compound, space group, system, theory, remark, transition level ε(0/+) measured from the VBM [eV]
IrSbSe, P2_13, F_Se, ML-r2SCAN with HSE06 band edges, further charges may be stable, 1.5